Surrogate-model predictions

We ran ML-predicted r²SCAN+rVV10 on an I4/mmm BaO<sub>2</sub>(001)/R-3 La<sub>4</sub>Ti<sub>3</sub>O<sub>12</sub>(10-14) stack and found that its ideal work of separation is 0.75 J m-2. When I4/mmm WSi2(110) on R-3m Ba2PCl(01-12) is calculated with ML-predicted r²SCAN+rVV10 (remark: this method failed a lab check: work of separation), the ideal work of separation is 0.84 J m-2. We ran ML-predicted r²SCAN+rVV10 on a Cmcm LaRh(010)/P6<sub>3</sub>22 Ni<sub>3</sub>N(0001) stack and found that its ideal work of separation is 2.88 J m-2. We ran ML-predicted r²SCAN+rVV10 on a Fm-3m PbS(111)/I4/mmm Ba<sub>2</sub>PbO<sub>4</sub>(001) stack and found that its ideal work of separation is 0.56 J m-2. We ran ML-predicted r²SCAN+rVV10 on a P6<sub>3</sub>/mmc Zr(0001)/Fm-3m Ag(110) stack and found that its ideal work of separation is 2.87 J m-2. When an Ibam Ti<sub>6</sub>Ge<sub>5</sub>(110)/P6<sub>3</sub>/mmc Ta<sub>4</sub>AlC<sub>3</sub>(0001) stack is calculated with ML-predicted r²SCAN+rVV10, the ideal work of separation is 4.39 J m-2. We ran ML-predicted r²SCAN+rVV10 on Fm-3m Au(100) on Pm-3m TbZn(100) and found that its ideal work of separation is 3.36 J m-2. We ran ML-predicted r²SCAN+rVV10 on a C2/m Nb<sub>2</sub>Se(001)/Fm-3m Au(111) stack and found that its ideal work of separation is 1.41 J m-2. When a Fm-3m LaSe(100)/Pm-3m FeCo(110) stack is calculated with ML-predicted r²SCAN+rVV10, the ideal work of separation is 1.96 J m-2. When V(110) on a VSi<sub>2</sub>(11−21) substrate is calculated with ML-predicted r²SCAN+rVV10 (remark: this method has passed no lab check, and failed one on pairs that react), the ideal work of separation is 4.59 J m-2. We ran ML-predicted r²SCAN+rVV10 on V(110) on a NbSi<sub>2</sub>(11−21) substrate (remark: this method has passed no lab check, and failed one on pairs that react) and found that its ideal work of separation is 4.69 J m-2. We ran ML-predicted r²SCAN+rVV10 on Fddd TiSi2(001) on Fm-3m YH2(111) and found that its ideal work of separation is 2.15 J m-2. When a Fd-3m Pd<sub>13</sub>Te<sub>3</sub>(100)/I4/mmm TiH<sub>2</sub>(112) stack is calculated with ML-predicted r²SCAN+rVV10, the ideal work of separation is 2.92 J m-2. We ran ML-predicted r²SCAN+rVV10 on an Im-3m Cr(100)/P4<sub>2</sub>/mnm IrO<sub>2</sub>(110) stack and found that its ideal work of separation is 4.23 J m-2. We ran ML-predicted r²SCAN+rVV10 on TaAs(001) (I41md) on Rb2PtCl6(100) (Fm-3m) (remark: this method failed a lab check: work of separation) and found that its ideal work of separation is 0.17 J m-2. We ran ML-predicted r²SCAN+rVV10 on a P4/mmm MnPt(001)/P4/nmm PbBrF(001) stack (remark: this method failed a lab check: work of separation) and found that its ideal work of separation is 0.74 J m-2. We ran ML-predicted r²SCAN+rVV10 on a Pnma TiSi(110)/Fm-3m ZrO<sub>2</sub>(110) stack (remark: this method failed a lab check: work of separation) and found that its ideal work of separation is 1.7 J m-2. We ran ML-predicted r²SCAN+rVV10 on a P6<sub>3</sub>/mmc Hf(10-10)/Im-3m Cr(100) stack and found that its ideal work of separation is 3.25 J m-2. When Pm-3m NbRh3(110) on Cmce BaSiN2(010) is calculated with ML-predicted r²SCAN+rVV10 (remark: this method failed a lab check: work of separation), the ideal work of separation is 1.21 J m-2. We ran ML-predicted r²SCAN+rVV10 on Zr(0001) on a rutile-type SiO<sub>2</sub>(100) substrate (remark: this method failed a lab check: a work of adhesion's change between two substrates) and found that its ideal work of separation is 1.51 J m-2. When Pnma IrGe(001) on Fm-3m LiF(100) is calculated with ML-predicted r²SCAN+rVV10 (remark: this method failed a lab check: work of separation), the ideal work of separation is 0.38 J m-2. We ran ML-predicted r²SCAN+rVV10 on an I4/mcm Hf<sub>2</sub>Si(211)/P-6m2 NbN(10-12) stack and found that its ideal work of separation is 4.15 J m-2. We ran ML-predicted r²SCAN+rVV10 on a P-4m2 AlInAs<sub>2</sub>(001) [zincblende (100)]/I-42d AgGaS<sub>2</sub>(101) stack and found that its ideal work of separation is 0.85 J m-2. We ran ML-predicted r²SCAN+rVV10 on a P-3m1 HfTe<sub>2</sub>(0001)/R-3m RbDyO<sub>2</sub>(10-11) stack (remark: this method failed a lab check: work of separation) and found that its ideal work of separation is 0.32 J m-2.